Calculated results with some random noise added

HfO2 (Pca21), complex of nitrogen replacing an oxygen atom and a vacancy on the oxygen site / approximate HSE06 (remark: a level of N_O–v_O may be missing) / charge-conserving binding energy for N_O(+1) + v_O(+2) → N_O–v_O(+3) 0.77 eV